Note: every value here is a machine-learned estimate of the named method's result; none was calculated or measured. Some random noise has been added.

Question: For Pt-terminated PtCoO2(0001) covered first with Cl at an areal density of 6.3 nm^-2 and then with Au(111) (remark: not checked against measurements), what is the relaxed work of adhesion in ML-estimated DFT (r2SCAN)? Answer: about 0.0 J m⁻².
Note on a layer of Sn(100) on a substrate of B-terminated HfB2(0001) with 6.9 atoms of N per square nanometre sandwiched between them (remark: this method has passed no lab check, and failed one on pairs that react): work of separation (relaxed separated slabs minus the joined interface, per unit area, with the impurity on its preferred side) with ML-estimated r2SCAN+rVV10 is 1.8 J m⁻².
Density functional theory with ML-estimated DFT (r2SCAN) puts the separation energy per unit area (after relaxation, impurity kept on the side that minimizes the energy) for the NiAl(110)-on-LiAlO2(100) interface carrying F at a dose of 1.0e15 cm^-2 (remark: not checked against measurements) at about 0.4 J m⁻².
For an interface holding S at a dose of 3.6e14 cm^-2 between Pt(001) and WO3(010) (remark: not checked against measurements), the relaxed separation work at the ML-estimated DFT (r2SCAN) level of theory is 0.09 J m⁻².
In this work, the relaxed work of separation (impurity left on the energetically preferred surface) for an overlayer of Pb(001) on Sn-terminated Zr2SnC(0001) with 8.7 H atoms per square nanometre at the buried interface (remark: not checked against measurements) at the ML-estimated DFT (r2SCAN) level is 0.2 J m⁻².
Density functional theory with ML-estimated DFT (r2SCAN) puts the separation energy per unit area (after relaxation, impurity kept on the side that minimizes the energy) for Ir(111) on Na2O(111) with 7.7e14 C atoms per square centimetre trapped beneath the film (remark: not checked against measurements) at about 0.60 J m⁻².
With exchange and correlation described by ML-estimated r2SCAN+rVV10, the work of separation for the Cu(111)/HfN(001) boundary decorated with a sheet density of 1.2e15 S atoms per cm² (remark: this method has passed no lab check, and failed one on pairs that react) is 2.1 J m⁻².
For the NiAl(110)/Sc-terminated ScB2(11-21) stack with Zr at 0.21 monolayer coverage between the layers (remark: this method has passed no lab check, and failed one on pairs that react), the relaxed work of separation (impurity left on the energetically preferred surface) at the ML-estimated r2SCAN+rVV10 level of theory is about 3.04 J m⁻².
In this work, the relaxed separation energy per unit area for the Al(111)/MoSi2(001) interface with 0.50 ML of Cl (remark: not checked against measurements) at the ML-estimated DFT (r2SCAN) level is about 0.16 J m⁻².
The ML-estimated DFT (r2SCAN) functional places the separation energy per unit area (after relaxation, impurity kept on the side that minimizes the energy) for Mo5Si3(101) coated with Ag(111), with 9.6 B atoms per square nanometre at the boundary (remark: not checked against measurements) at 1.8 J m⁻².
